These calculated values have been blurred a little, so none is exact

* Mo, Si on Mo moving with a neighbouring V_Mo, bcc: approximate r2SCAN diffusion barrier (in all three dimensions) 1.96 eV
* 3C-SiC, N on interstitial sites in charge state 0, unpaired electrons: 1: approximate r2SCAN activation energy for migration (in all three dimensions) 2.38 eV
* Si3N4, O_i, q = -2, β-phase: approximate r2SCAN activation energy for migration (along [0 0 1]) 0.56 eV